Estimated by a model fitted to DFT

- B13C2 (01-12) on top of Li (110): surrogate r2SCAN+rVV10 W_sep 3.03 J m⁻²